Source of all values: a machine-learned model estimating the named method's output, not calculations or measurements. Some random noise has been added.

If estimated HSE06 is used for Bi substituting for Si paired with substitutional Sb on the Si site at nearest-neighbour distance in SiGe, the resulting binding energy (drop in energy from two distant neutral defects to one neutral pair) is 0.5 eV.
[estimated HSE06] The interstitial trapping energy for a monovacancy with two Se substituted in its first shell in germanium after capturing a single Mo interstitial (remark: all defects neutral) is about 2.2 eV.
If estimated HSE06 is used for a defect pair in Ge (Fd-3m) with Ni substituting for Ge next to the S-on-Ge substitution, the resulting neutral-pair binding energy (positive when the pair is more stable than its separate neutral parts) is 2.0 eV.
Checked the estimated HSE06 interstitial trapping energy (energy before capture minus energy after, neutral charge states throughout) for an interstitial B atom added to a vacancy whose nearest neighbours include four Al in silicon and got about 3.5 eV.
The capture energy (drop in energy on adding one neutral interstitial to the neutral cluster) for silicon containing an interstitial C atom attached to a vacancy whose nearest neighbours include three C, according to estimated HSE06, is 2.9 eV.
For the 1NN complex of In occupying one Si site with Au on a host lattice site in Si (Fd-3m), we find the estimated HSE06 pair binding strength (energy by which the neutral pair lies below its separate neutral constituents) to be 1.1 eV.
With exchange and correlation described by estimated HSE06, the interstitial detachment energy (cost of moving the added interstitial far from the cluster, all species neutral) for a vacancy whose nearest neighbours include four C in Ge after capturing one Mn atom in an interstitial position is 2.94 eV.
Estimated pair binding energy (energy of the isolated neutral defects minus that of the neutral pair) for a complex of Ga on a host lattice site and a substitutional F atom at nearest-neighbour separation in silicon (estimated HSE06): 1.1 eV.
Turning to the nearest-neighbour configuration of N at a site normally held by Ge and Te occupying one Ge site in Ge (Fd-3m), the estimated HSE06 binding energy (cost of moving the two defects far apart, all species neutral) amounts to 2.1 eV.
The estimated HSE06 prediction for the binding energy (separated minus paired, all defects neutral) of vanadium at an interstitial site adjacent to one Na atom in place of a host Ge atom in SiGe is about 2.6 eV.
Within estimated HSE06, the pairing energy (isolated neutral defects minus neutral pair, positive if bound) for Sc at an interstitial site immediately neighbouring Ta substituting for Si in SiGe, ordered as zinc blende (the real alloy is random) comes to 2.3 eV.
For Nb at an interstitial site paired with O substituting for Ge at nearest-neighbour distance in SiGe, ordered as zinc blende (the real alloy is random), the neutral-pair binding energy (positive when the pair is more stable than its separate neutral parts) at the estimated HSE06 level of theory is 2.18 eV.
Method: estimated HSE06; property: neutral-pair binding energy; structure: Sc on the Si sublattice in the first coordination shell of Sc occupying one Si site in silicon; value: 2.4 eV.
